* Ga4 S8 Sn1 in R3m, no. 160: ML-HSEsol electronic dielectric constant 6.4
* Fm-3m Mg2Ge(110) on F-43m ZnTe(110): ML-r2SCAN+rVV10 with HSE06 band edges VBO (Mg$_2$Ge − ZnTe) 1.0 eV
* Rb3 Se4 Ta1 in P$\bar{4}$3m, no. 215, neutral point defect Vac$_\text{Rb}$, Rb-rich limit: ML-r²SCAN formation energy E$_f$ 3.6 eV
* (211)-oriented Eu2 Ge2 In1 surface in P4/mbm, no. 127: ML-r²SCAN electron work function 3.4 eV
* C10H4Ba2O9 in C2/c: ML-r2SCAN, quasi-harmonic to first order r²SCAN orientation-averaged coefficient of linear thermal expansion at room temperature 14 ppm/K
* AuIn$_2$(111)/1L-GaS: ML-r2SCAN+rVV10 with HSE06 band edges (remark: this method failed a lab check) Schottky barrier to the conduction band 0.6 eV
* hexagonal InN(11$\bar{2}$0)/hexagonal WSe$_2$(0001) junction: ML-r2SCAN+rVV10 (remark: this method failed a lab check) work of separation 0.4 J/m2
* ScGa3N4 in Cm, O on N's site, in the growth that favours it most: ML-r2SCAN with HSE06 band edges (remark: further charges may be stable) E$_{form}$ (E$_F$ at midgap) -0.3 eV
* interface of Ba$_x$Pb$_{1-x}$HfO$_3$ (x = 0.5) with SrTi$_x$Ge$_{1-x}$O$_3$ (x = 0.75) on PbSnO$_3$(001): an ML model of a dielectric-dependent hybrid+SOC (remark: this method failed a lab check) CBO (SrTi$_{0.75}$Ge$_{0.25}$O$_3$ − Ba$_{0.5}$Pb$_{0.5}$HfO$_3$) -1.0 eV
* crystalline NiOs on amorphous ZrO2: ML-r²SCAN (remark: a learned potential made the glass) unrelaxed W$_{ad}$ 1.8 J/m2
* Mn2 Nb1 S6 in C2/m, no. 12: ML-r2SCAN+rVV10 predicted bandgap 0.0 eV
* interface of KTaO$_3$ with LaAl$_x$Y$_{1-x}$O$_3$ (x = 0.5) on PbHf$_{0.25}$Ti$_{0.75}$O$_3$(001): an ML model of a dielectric-dependent hybrid+SOC (remark: this method failed a lab check) VBO (KTaO$_3$ − LaAl$_{0.5}$Y$_{0.5}$O$_3$) 0.0 eV
* (100)-oriented Ni4 Si2 Y1 surface in Pnma, no. 62: ML-r²SCAN electron work function 3.2 eV
* Co1 Pt1 S1 in Pca2$_1$, no. 29: ML-r²SCAN modulus of rigidity 69 GPa
* ScSb on Si(110), with segregated Ga: ML-r2SCAN with HSE06 band edges (remark: this method failed a lab check) Schottky barrier to the conduction band 0.5 eV
* monolayer Bi2Te3 on NiTe2: ML-r2SCAN+rVV10 work per unit area to rigidly separate the interface 0.3 J/m2